Sr₁₀Ca₁₅La₃Zr₂ in P2/m by ML-r2SCAN meta-GGA => resistivity at 300 K 108 μΩ cm
Cu2FeVSe4 in I-42m, Cu and Fe on each other's sites, charge: 0 by ML-r2SCAN meta-GGA => energy to exchange two nearby atoms 0.2 eV
Hf3Pt3Sb4 in I-43d, (100) surface, from the bulk band edges by ML-HSE06 hybrid DFT => ionization potential 5.0 eV
Ba2NiTeO6 in R-3m, (10-17) surface by ML-r2SCAN meta-GGA => ionization potential 4.3 eV